ML estimates for possibly hypothetical materials (not first-principles results)

crystal	symmetry	case	theory	direction-averaged surface stress (tensile positive) [N/m]
Mg2GeO4	I-42d	(110) surface	ML-r2SCAN	-0.38
Cd₂CO₄(10-17) slab	R-3	-	ML-r2SCAN	0.35
AlGeBiW₃O₁₄(011) slab	P-1	-	ML-r²SCAN+rVV10	0.15
Rh₇Sb₄S₄(001) slab	C2/m	-	ML-r2SCAN	0.94